# Neural-network predictions (not first-principles results)

We ran ML-PBE0 on Cs$_{2}$Rb$_{3}$NaTa$_{2}$O$_{8}$ (R3) and found that its ε(0) is 7.6. We ran ML-r2SCAN+U and HSE06 on MnRhScO6 (P42nm) and found that its ε(0) is 29.2. We ran ML-r2SCAN meta-GGA on Ag$_{3}$GaO$_{3}$ (R$\bar{3}$c) and found that its ε(0) is 14.7. When rubidium tetrachloroplatinate (P4/mmm) is calculated with ML-r2SCAN and r2SCAN+rVV10, the ε(0) is 4.32. We ran ML-r2SCAN+rVV10 on Ba$_{10}$In$_{7}$Si$_{3}$Sn$_{3}$P$_{15}$ (Pmn2$_{1}$) and found that its ε(0) is 18.7. We ran ML-r2SCAN and r2SCAN+rVV10 on Er$_{2}$SnS$_{5}$ (Imm2) and found that its ε(0) is 11.5. We ran ML-r2SCAN and r2SCAN+rVV10 on (NO)F·4HF (Cc) and found that its ε(0) is 4.73. We ran ML-r2SCAN and r2SCAN+rVV10 on LaBS$_{3}$ (C2/m) and found that its ε(0) is 15.1. We ran ML-r2SCAN+U and HSE06 on CaAs2CoO7 (P-1) and found that its ε(0) is 10.1. When Y$_{6}$MgAg$_{9}$Sb$_{3}$Se$_{19}$ (C2/m) is calculated with ML-HSE06 hybrid DFT, the ε(0) is 40.9. We ran ML-r2SCAN and r2SCAN+rVV10 on LiIn2PSe2 (I-4m2) and found that its ε(0) is 9.5. We ran ML-r2SCAN meta-GGA on Sr$_{2}$In$_{3}$BP$_{8}$O$_{28}$ (C2/m) and found that its ε(0) is 7.9.